Does anyone have the ML-estimated volume per atom of PaH5C2OCl5 handy?
It's 16.72 Å³.
Does anyone have the ML-estimated formation enthalpy of NpGa4 handy?
It's -0.35 eV/atom.